Every entry in this file is a machine-learned estimate of what the listed functional would return, not a calculated or measured result. Some random noise has been added.

With estimated HSE06, the pair binding energy (neutral charge states, negative if unbound) for Si with an extra Cr atom between lattice sites sitting right next to Se on the Si sublattice is 0.5 eV.
If you need the work of separation after relaxation for the interface between Ce(001) and anti-CdI2-type Ta2C(01-11) containing 11.5 P atoms per square nanometre (remark: not checked against measurements), estimated r2SCAN gives 2.08 J/m2.
Using estimated r2SCAN, we find that the interface segregation energy (referenced to the dopant inside the semiconductor, negative if the best interface site attracts it) for an interface between MgPd and Si(111) containing S substituting for Si (remark: an idealized interface) is -1.6 eV.
Going by estimated r2SCAN, the work of separation for LaInO3(010) (orthorhombic perovskite structure) coated with Ag(111), with S at an areal density of 8.8 nm^-2 at the boundary (remark: not checked against measurements) should be 0.5 J/m².
Estimated r2SCAN predicts the relaxed separation work for a layer of Cu(001) on a substrate of CoSi(110) (FeSi structure) with 7.4 atoms of H per square nanometre sandwiched between them (remark: not checked against measurements) to be 2.1 J/m2.
Q: What is the estimated r2SCAN relaxed work of separation (impurity left on the energetically preferred surface) for an overlayer of Ga(010) on Sr-ended cubic perovskite-type SrVO3(001) with F at a coverage of 0.38 ML at the buried interface (remark: not checked against measurements)? A: about 0.6 J/m2.
Property: cluster binding energy (isolated neutral vacancy and dopants minus the neutral cluster); system: a single AlSn3V defect in Ge; estimated HSE06 value: about 2.3 eV.
For reference, the estimated HSE06 defect-pair binding energy (all species neutral, positive for attraction) for Ge (Fd-3m) containing an extra Hf atom between lattice sites and interstitial F as nearest neighbours is about 1.7 eV.
